- Zr3Y2KN6(10-13) surface (P-3m1): ML-r2SCAN+rVV10 surface energy σ 1.5 J/m^2
- CrBa2O5(213) surface (I4cm): ML-DFT-r2SCAN surface energy σ 0.4 J/m^2